Formula  Theory  Remark  Result
V-terminated V<sub>3</sub>Si(001) (A15 type) with a CuAu(101) overlayer  ML-r2SCAN+rVV10  this method failed a lab check  W<sub>sep</sub> 3.4 J/m²
amorphous Al<sub>0.41</sub>Si<sub>0.38</sub>La<sub>0.21</sub>O<sub>0.953</sub>N<sub>0.491</sub>  an ML model of a learned potential  -  dens. 3.8 g cm⁻³
amorphous W<sub>96</sub>H<sub>4</sub> (at.%, 2.391 g/cc)  ML-r2SCAN+rVV10  a learned potential made the glass  elastic modulus 273 GPa
RuO<sub>2</sub>–3C-SiC(001) interface  ML-r2SCAN meta-GGA  -  energy per unit interface area -3.2 J/m²